{"compound": "Hf3Sc3Nb2Ga3Co3W10", "space_group": "Amm2", "method": "ML-r2SCAN", "C12 [GPa]": 131}
{"compound": "SrTl(110) (Pm-3m) on top of HfS2(0001) (P-3m1)", "method": "ML-r²SCAN+rVV10 with HSE06 band edges", "remark": "this method failed a lab check", "p-type barrier height [eV]": 1.57}